Surrogate-model predictions for possibly hypothetical materials:

compound	space group	system	method	result
Hf3Ge2Si	Cmcm	(010) surface	ML-RPBE	adsorption energy of O by RPBE -1.00 eV
Sc2V2O7	Fd-3m	(111) surface	ML-RPBE	adsorption energy of OH by RPBE -0.39 eV
NiSrGe₃ (100)	I4mm	-	ML-RPBE	adsorption energy of O by RPBE -0.57 eV
Mg₂GePt₄Rh (202̄5)	R3	-	an ML model of the study of adsorption in HSE06 (starting from r2SCAN's structures)	adsorption energy of CO by HSE06 -2.28 eV
Au₃Al₇HfLa₃ (212)	P4/mmm	-	ML-r2SCAN meta-GGA	adsorption energy of CH3 by r2SCAN 0.00 eV
BaAg3Sb2	P4/nmm	(001) surface	an ML model of the study of adsorption in HSE06 (starting from r2SCAN+rVV10's structures)	adsorption energy of CO by HSE06 -0.28 eV
UPt6Cu	P4/mmm	(001) surface	ML-RPBE	adsorption energy of CO by RPBE -1.22 eV
CuNiU (0001)	P6̄2m	-	ML-RPBE	adsorption energy of N by RPBE -1.74 eV
Co2FeSi	Fm-3m	(211) surface	ML-r2SCAN meta-GGA	adsorption energy of H by r2SCAN -0.78 eV
Li2Sb3	Pnma	(100) surface	an ML model of the study of adsorption in HSE06+D4 (starting from r2SCAN+rVV10's structures)	adsorption energy of CO by HSE06+D4 -0.29 eV
HfTi3Ru2C6	Amm2	(001) surface	an ML model of the study of adsorption in HSE06+D4 (starting from r2SCAN's structures)	adsorption energy of H by HSE06+D4 -0.56 eV
PtNiMg₄ (110)	I422	-	ML-RPBE	adsorption energy of CO by RPBE -1.13 eV